# Properties predicted by machine learning for possibly hypothetical materials

Formula, Symmetry, Functional, Result
SrAsO(AlO3), Pnma, ML-DFT-HSE06, high-frequency dielectric constant ε∞ 3.1
Mn3Sb2SO9, I4/mmm, ML-DFT-HSE06, high-frequency dielectric constant ε∞ 3.9
TiBaTeO6, P21212, ML-DFT-HSE06, high-frequency dielectric constant ε∞ 3.6
LiBrO3, Pnma, "ML-HSE06, on the structure from r2SCAN", ion-clamped dielectric constant from the HSE06 hybrid functional 3.0
Ba11W4O23, P1, ML-DFT-r2SCAN, high-frequency dielectric constant ε∞ 4.0
KGdGeS4, P21, ML-r2SCAN and r2SCAN+rVV10, high-frequency dielectric constant ε∞ 4.6
Tl5AsS4Cl2, Cmc21, ML-r2SCAN and r2SCAN+rVV10, high-frequency dielectric constant ε∞ 6.2
TaCaCs2O3F3, P63, ML-DFT-r2SCAN, electronic dielectric permittivity εel (r2SCAN meta-GGA) 2.8
ordered K0.5Li0.5Co2F8, P21/c, ML-DFT-r2SCAN, high-frequency dielectric constant ε∞ 3.0
PtCeRa2O6, C2/m, ML-r2SCAN+U and HSE06, high-frequency dielectric constant ε∞ 5.2
Al2O5Te, Aem2, "ML-HSE06, on the structure from r2SCAN+U", high-frequency dielectric constant ε∞ 3.3
Pr8O8Te3Se, P4/mmm, ML-DFT-r2SCAN, high-frequency dielectric constant ε∞ 6.2
AgTaO2F2, P21/m, ML-DFT-r2SCAN, high-frequency dielectric constant ε∞ 3.7
RuTi2Mg4O10, P-1, ML-DFT-HSE06, high-frequency dielectric constant ε∞ 4.5
potassium chloride, F-43m, ML-DFT-r2SCAN, electronic dielectric permittivity εel (r2SCAN meta-GGA) 2.1
LiAl2Cu2AgB2S8, P-1, ML-DFT-r2SCAN, electronic dielectric permittivity εel (r2SCAN meta-GGA) 5.6
lithium metasilicate, Cmc21, ML-DFT-r2SCAN, high-frequency dielectric constant ε∞ 2.6
CoCu4Ge2S7, C2, ML-DFT-HSE06, high-frequency dielectric constant ε∞ 8.0
AgAcCaTe3, P21/m, ML-DFT-HSE06, high-frequency dielectric constant ε∞ 7.4
BaLi2Te2, P-3m1, ML-DFT-r2SCAN, electronic dielectric permittivity εel (r2SCAN meta-GGA) 5.0
chromium trioxide, P-1, ML-DFT-r2SCAN, high-frequency dielectric constant ε∞ 3.9
ordered Mg0.25Cd0.25Zn0.5S, I-4, ML-DFT-r2SCAN, electronic dielectric permittivity εel (r2SCAN meta-GGA) 5.0
HgCu4N2H4Cl2, C2/m, ML-DFT-HSE06, high-frequency dielectric constant ε∞ 4.6
ordered K0.5Na0.5NbO3, Amm2, ML-DFT-r2SCAN, electronic dielectric permittivity εel (r2SCAN meta-GGA) 4.8